Predictions of a model fitted to DFT for possibly hypothetical materials.

compound & space group & theory & mean longitudinal polar phonon [meV] \\
\hline
Sr7GeB6O18 & No. 148 & ML-r²SCAN & 51 \\
NdS2H2Cl & No. 11 & ML-r²SCAN & 31 \\
TlF & No. 5 & ML-r²SCAN & 32 \\
AlScAg2O4 & No. 146 & ML-r²SCAN & 59 \\
Zn3AsP & No. 130 & ML-r²SCAN & 22 \\
CaCuPbTe3 & P2/m & ML-r2SCAN+rVV10 and r2SCAN & 16 \\
Al(TeO4)F & C2/c & ML-r²SCAN & 74 \\
Sr2BaTe3 & No. 71 & ML-r2SCAN+rVV10 and r2SCAN & 19 \\
Li2Hf6O13 & C2/m & ML-r²SCAN & 77 \\
GaBe2AgSe4 & No. 121 & ML-r²SCAN & 42 \\
In2MgTe4 & No. 82 & ML-r2SCAN+rVV10 and r2SCAN & 22 \\
Rb2N3Br & No. 127 & ML-r²SCAN & 23 \\
TaInMg2N4 & No. 31 & ML-r²SCAN & 81 \\
Rb3OCl & P63/mmc & ML-r2SCAN+rVV10 and r2SCAN & 27 \\
Cd4HgS5 & I-4 & ML-r²SCAN & 30 \\
HoTeF & No. 70 & ML-r²SCAN & 26 \\
ZnKP3O9 & No. 188 & ML-r²SCAN & 59 \\
SrB4O7 & No. 31 & ML-r²SCAN & 79 \\
HfGa2O5 & No. 58 & ML-r²SCAN & 66 \\
ErO2F2Cl & No. 11 & ML-r²SCAN & 46 \\
Sr3LiAs2H & No. 62 & ML-r²SCAN & 30 \\
MnAcPO & No. 129 & ML-r²SCAN & 41 \\
InMg3NaB12O23 & No. 44 & ML-r²SCAN & 76 \\
KAuF4 & I4/mcm & ML-r²SCAN & 29 \\
VCdLiO4 & No. 33 & ML-r²SCAN & 56 \\
ScAgSrS3 & No. 11 & ML-r²SCAN & 34 \\
Gd2O2Se & No. 164 & ML-r²SCAN & 50 \\
Y4Te3Au2S6 & P-1 & ML-r2SCAN+rVV10 and r2SCAN & 25 \\
BiPS3 & Ima2 & ML-r2SCAN+rVV10 and r2SCAN & 22 \\
Ti4Ca3SrO12 & No. 6 & ML-r²SCAN & 82 \\
AlTaO4 & P2/c & ML-r²SCAN & 88 \\
Ga2S3 & No. 8 & ML-r2SCAN+rVV10 and r2SCAN & 33 \\